formula; method; remark; E [GPa]
amorphous chromium-phosphorus (62 at.% Cr and 38 at.% P); ML-DFT (r2SCAN); "a learned potential made the glass; the modulus is about 15% above a fully relaxed glass's"; 136